Machine-learning estimates, not calculations

[ML-r2SCAN+rVV10] cubic BaNbO₃(100)/TiSi₂(010) [Cmcm] interface: interface separation energy = 2.38 J m-2
[ML-r2SCAN+rVV10] tetragonal CuAu(101)/1T-PdTe₂(0001) interface: interface separation energy = 1.32 J m-2
[ML-r2SCAN+rVV10] orthorhombic MgB₄(001)/GaSe(0001) [P6₃/mmc] interface: interface separation energy = 0.33 J m-2
[ML-r2SCAN+rVV10] Pmna PdP2O6(010) on P-43n Ag3PO4(100): interface separation energy = 0.52 J m-2